# Approximate values from a learned model (not simulated directly)

Crystal & Space group & System & Theory & Work function Φ [eV] \\
\hline
HoLu2Ni9 & R-3m & (10-11) surface & ML-r2SCAN meta-GGA & 3.34 \\